* Rb2SrBeH6 (rubidium strontium beryllium hydride) [P21, No. 4], Li atom occupying a Sr lattice site: ML-HSE06 (remark: further charges may be stable) charge-state transition level (0/−1) referenced to the VBM 1.33 eV
* CsRbBiF6 [P-31c]: ML-PBEsol+U static εr 6.8
* BiTi2O6 (bismuth titanium oxide) [C2, No. 5], neutral vacant O site, under oxygen-rich conditions: ML-r2SCAN defect formation enthalpy ΔHf 0.99 eV
* Zn11GaSe8S4 (001) surface [P1, No. 1]: ML-r2SCAN specific surface energy 0.49 J/m²
* Ba-Tb-Pt compound BaTbPt4 [F-43m, No. 216], (210) surface plane: ML-r2SCAN work function Φ 3.04 eV
* La4Ga2P (lanthanum gallium phosphide) [C2/m, No. 12]: ML-LDA bulk elastic modulus 55 GPa
* Cu-Ag-Pb compound Cu2AgPb [Fm-3m, No. 225], (110) surface plane: ML-r²SCAN+rVV10 specific surface energy 0.84 J/m²
* amorphous SiO2/HfO2 with an oxide layer of 50% Pb and 50% Ge: ML-r2SCAN (remark: a learned potential made the glass; this method failed a lab check; the HfO2 is largely crystalline) threshold voltage shift -0.608 V